Surrogate-model predictions

At the ML-HSE06 level, the Al-on-Hf substitution and Co at an interstitial site side by side in baddeleyite-type HfO2 shows a binding energy (positive if they attract) (Fermi level at the conduction band's bottom) of 0.45 eV.